At the ML-HSE06 level, amorphous Ge0.26Te0.07S0.67 (remark: a learned potential made the glass) shows an estimated band gap excluding tail states of 2.80 eV.
At the ML-r2SCAN level, amorphous Si0.66Sr0.34O1.66 (remark: a learned potential made the glass) shows an estimated bandgap energy with band tails included of 4.31 eV.
According to ML-HSE06, amorphous Ge0.35Si0.17Se0.48 (remark: a learned potential made the glass) has an estimated band gap excluding tail states of 1.91 eV.
At the ML-HSE06 level, amorphous La61Si39 oxynitride with 30% N (remark: a learned potential made the glass) shows an estimated bandgap energy with band tails included of 3.97 eV.
According to ML-HSE06, amorphous silicon strontium scandium oxynitride (Sr/(Si+Sr+Sc) = 0.31, Sc/(Si+Sr+Sc) = 0.31, N/(N+O) = 0.29) (remark: a learned potential made the glass) has an estimated bandgap energy with band tails included of 3.94 eV.
At the ML-HSE06 level, amorphous La0.54Si0.39Ti0.07O1.73 (remark: a learned potential made the glass) shows an estimated bandgap energy with band tails included of 5.19 eV.
According to ML-r2SCAN, amorphous La55Ti25Sc20 oxide (remark: a learned potential made the glass) has an estimated bandgap energy with band tails included of 3.64 eV.
At the ML-r2SCAN level, amorphous silicon strontium oxynitride (Sr/(Si+Sr) = 0.42, N/(N+O) = 0.24) (remark: a learned potential made the glass) shows an estimated bandgap energy with band tails included of 3.29 eV.
According to ML-HSE06, amorphous Sb17Si4Se79 (remark: a learned potential made the glass) has an estimated band gap excluding tail states of 1.69 eV.
According to ML-r2SCAN, amorphous aluminum silicon tantalum oxynitride (Si/(Al+Si+Ta) = 0.37, Ta/(Al+Si+Ta) = 0.12, N/(N+O) = 0.09) (remark: a learned potential made the glass) has an estimated bandgap energy with band tails included of 3.42 eV.
According to ML-r2SCAN, amorphous Al91Ti9 oxynitride with 22% N (remark: a learned potential made the glass) has an estimated bandgap energy with band tails included of 2.47 eV.
At the ML-r2SCAN level, amorphous silicon strontium magnesium oxynitride (Sr/(Si+Sr+Mg) = 0.33, Mg/(Si+Sr+Mg) = 0.19, N/(N+O) = 0.21) (remark: a learned potential made the glass) shows an estimated bandgap energy with band tails included of 3.21 eV.